Neural-network predictions for materials that may not exist (not simulated directly):

Formula; Method; Valence band step from the substrate to the film [eV]
Si (100)/Si (111) heterojunction; ML-r2SCAN+rVV10 with HSE06 band edges; 0.02